Estimates, from a fitted model

Columns: ML-estimated formation enthalpy [eV/at.]; ML-estimated incompressibility [GPa]; ML-estimated highest phonon frequency ω_max [cm⁻¹]
HoO₁₂Zn₇ | -1.64, 151, 729
HInNa₂S₁₁Ti₄ | -1.25, 38.9, 761
Ca₃LiO₁₀V₃ | -2.93, 92, 905
Br₅CLa₃ | -1.93, 32.3, 428
MgH2I2O | -1.21, 15.3, 2153
AlCs₂F₁₁In₂ | -3.15, 37.8, 649
C₃K | 0.11, 26.6, 2333
Br₂O₆Zn | -0.36, 20.8, 880